Estimated by a model fitted to DFT

ML-hybrid DFT (HSE06) gives interstitial Fe next to P substituting for Ga in zinc-blende GaAs in F-43m, No. 216 a binding energy Eb (n-type limit, EF = Ec, positive means attraction) of 0.57 eV.

ML-hybrid DFT (HSE06) predicts that a P monovacancy next to Sn substituting for Ga in zinc-blende GaP has a binding energy Eb (n-type limit, EF = Ec, positive means attraction) of 1.91 eV.

surrogate hybrid DFT (HSE06) predicts that N substituting for Te next to Be substituting for Cd in sphalerite-type CdTe has a binding energy Eb (EF = Ev + Eg/2, positive means attraction) of -0.21 eV.

ML-predicted DFT (r2SCAN) gives Pt migration by the interstitial mechanism in LiTaO3 in R3c (rhombohedral, charge +1) a migration barrier of 1.61 eV.